GaSiO3 (space group P-31m), (10-11) surface / ML-DFT (r2SCAN) / IP: 7.10 eV